# Neural-network predictions for real and hypothetical materials (not first-principles results)

Formula	Symmetry	Case	Functional	Remark	Result
Al2As2BInP2	R3m	antisite phosphorus on the indium sublattice (PIn), in the growth regime where the defect forms most readily	ML-r2SCAN with HSE06 band edges	further charges may be stable	formation energy with Fermi level at valence band top (charge -1) 3.52 eV
In2BiPuO6	Fm-3m	-	ML-r2SCAN + SOC	-	conduction spin splitting 0.0 meV
BiNbO4	Cmcm	-	ML-r2SCAN+rVV10	-	volume 15.6 Å³ per atom
Br10I5K3Ni3Sr3	P23	-	ML-r2SCAN+U+rVV10 shifted to the HSE06 gap	-	onset of direct absorption at 1 per μm 3.22 eV
Ca2Ge4PdPt3	P-4m2	-	ML-DFT (r2SCAN)	-	elastic constant (C44) 39.0 GPa
La2Co4GaSi3	I4/mcm	-	ML-DFT (r2SCAN)	-	elastic constant (C11) 207 GPa
Ga4La3Mn6Ni8Po3	Immm	-	ML-DFT (r2SCAN)	-	reflectance (650 nm) 51.3 %
Be2O7SiSm2	P-42_1m	-	ML-DFT (r2SCAN)	-	largest shear d 4.8 pC/N
C2CrO6Rb	P1	-	ML-r2SCAN+U	-	distance to the next conduction band of its spin 0.43 eV
orthorhombic Ca2Ge	-	gallium replacing germanium (GaGe)	ML-r2SCAN with HSE06 band edges	further charges may be stable	transition level below conduction band (0/-1) 0.46 eV
CrDyO6Sb	P4_2nm	at a temperature of 300 K	ML-r2SCAN+U	-	median speed (heat carriers) 3.11 km/s
Ga2Mn11Nd3Po4Zr3	P1	-	ML-DFT (r2SCAN)	4f moments left out	lead of parallel spins over the best other order -100 meV per magnetic atom